Values estimated by a neural network (not calculations):

lead titanate/PbHf$_{x}$Ge$_{1-x}$O$_{3}$ (x = 0.25) on a (001) SrTiO$_{3}$ substrate
functional: an ML model of a dielectric-dependent hybrid + SOC
remark: this method failed a lab check
conduction band offset ΔE$_{c}$ (positive if lower in PbTiO$_{3}$): 0.4 eV

β-Al0.75In0.5Ga0.75O3/β-Ga2O3 on β-Al0.25In0.5Ga1.25O3(010)
functional: an ML model of a dielectric-dependent hybrid + SOC
remark: this method failed a lab check
conduction band offset ΔE$_{c}$ (positive if lower in β-Al$_{0.75}$In$_{0.5}$Ga$_{0.75}$O$_{3}$): -0.1 eV

β-(In$_{x}$Ga$_{1-x}$)$_{2}$O$_{3}$ (x = 0.125)/β-(Al$_{x}$Ga$_{1-x}$)$_{2}$O$_{3}$ (x = 0.375) on a (001) β-Al$_{1.5}$Ga$_{0.5}$O$_{3}$ substrate
functional: an ML model of a dielectric-dependent hybrid + SOC
remark: this method failed a lab check
conduction band offset ΔE$_{c}$ (positive if lower in β-In$_{0.25}$Ga$_{1.75}$O$_{3}$): 1.0 eV

calcium zirconate/KTaS$_{3}$ on a (001) La$_{0.5}$Y$_{0.5}$ScO$_{3}$ substrate
functional: an ML model of a dielectric-dependent hybrid + SOC
remark: this method failed a lab check
conduction band offset ΔE$_{c}$ (positive if lower in CaZrO$_{3}$): -2.7 eV